This document contains no calculations or measurements, only machine-learned estimates of what each named method would give. Some random noise has been added.

Next is Sn(100) on ZrSiO<sub>4</sub>(101) with an amount of Cl equivalent to 0.60 ML between them (remark: this method failed a lab check: a work of adhesion's change between two substrates), where surrogate r2SCAN+rVV10 puts the relaxed separation work (lower of the values for leaving the impurity on the film or on the substrate) at about 1.2 J/m2.
For an interstitial C atom at the interface between Tl and Si(001) (remark: an idealized interface), surrogate r2SCAN meta-GGA gives the bulk-to-interface transfer energy (dopant energy at the best interface site minus that in the semiconductor) as -2.0 eV.
For reference, the surrogate r2SCAN meta-GGA relaxed interfacial work of separation for Pd(111)/MoB<sub>2</sub>(10-14) with Zr at 14.3 atoms per nm² between film and substrate (remark: not checked against measurements) is about 4.4 J/m2.
Based on surrogate HSE06 hybrid DFT, the attachment energy (one extra neutral interstitial joining a neutral cluster, positive if bound) for a monovacancy with three P substituted in its first shell in elemental silicon (Si) after capturing the Zr interstitial is estimated at about 3.0 eV.
For the Co_i defect at the interface between VGe<sub>2</sub> and Ge(110) (remark: an idealized interface), the segregation energy (energy change on moving the dopant from inside the semiconductor to its most stable interface site) expected from surrogate r2SCAN meta-GGA is about -2.0 eV.
